According to ML-HSE06, As vacancy in BeMgSn2As4 (space group I-4) (remark: further charges may be stable) has a charge-state transition level (0/1-) referenced to the VBM of 0.6 eV.

According to ML-r2SCAN+U+rVV10, BiF6 (space group C2/c) has a hole effective mass m_p* of 16 m₀.

At the ML-HSE06 level, Nb on Hf's site in Na2HfSi2O7 (space group P-1) (remark: further charges may be stable) shows a charge-state transition level (1+/0) referenced to the VBM of 3.8 eV.

At the ML-HSE06 level, KCr2CuSn2F12 (space group P21, No. 4) shows a predicted E_gap of 2.8 eV.